# Neural-network predictions for known or invented materials (not simulated directly)

CdAu₂La₂ [P4/mbm, #127]; ML-DFT-r2SCAN; states at the Fermi level: 0.8 per eV per atom
Cu₃Pd₂La [P6/mmm, #191]; ML-DFT-r2SCAN; states at the Fermi level: 0.26 per eV per atom
CaLa2Ag6 [R-3m]; ML-DFT-r2SCAN; states at the Fermi level: 0.69 per eV per atom
CuPd₂Ca₆ [Immm, #71]; ML-DFT-r2SCAN; states at the Fermi level: 0.53 per eV per atom
Au₄Mg₈Ca [I4/mmm, #139]; ML-DFT-r2SCAN; states at the Fermi level: 0.41 per eV per atom
WZr₂B₆ [C2/m, #12]; ML-r²SCAN+rVV10; states at the Fermi level: 0.22 per eV per atom
RuY₂N₂ [P4/mbm, #127]; ML-DFT-r2SCAN; states at the Fermi level: 0.28 per eV per atom
Zn3InAg12Ge3Au24 [P321]; ML-DFT-r2SCAN; states at the Fermi level: 0.27 per eV per atom